According to ML-DFT-HSE06, the point defect V_{Te}⁰ in monoclinic Cu₂Ga₂TeS₃ (space group C2) (Te-rich) has a formation energy E_f of 2.3 eV. According to ML-DFT-r2SCAN, a neutral Gd vacancy in Pb11Gd6O3 (space group I4/mcm) (Gd-rich) has a formation energy E_f of 3.4 eV. At the ML-r2SCAN+rVV10 level, the point defect V_{Te}⁰ in tetragonal Cd₂TiTe₄ (space group I4̄) (Te-rich) shows a formation energy E_f of 2.5 eV. At the ML-r2SCAN+rVV10 level, the point defect V_{S}⁰ in orthorhombic PtMgS₃ (space group Pnma) (S-rich) shows a formation energy E_f of 2.0 eV. According to ML-DFT-r2SCAN, the point defect V_{Nb}⁰ in rhombohedral ScNb₂Fe₉ (space group R3̄m) (Nb-rich) has a formation energy E_f of 3.1 eV. At the ML-DFT-r2SCAN level, the point defect V_{Sb}⁰ in rhombohedral Hf₃NbSb₄ (space group R3̄m) (Sb-rich) shows a formation energy E_f of 2.7 eV. At the ML-HSE06+D3 level, the point defect V_{S}⁰ in triclinic Ga₉Bi₄AuSe₃S₁₈ (space group P1̄) (S-rich) shows a formation energy E_f of 0.8 eV. At the ML-DFT-r2SCAN level, the point defect V_{Al}⁰ in orthorhombic EuAg₂Al (space group Pnma) (Al-rich) shows a formation energy E_f of 1.2 eV.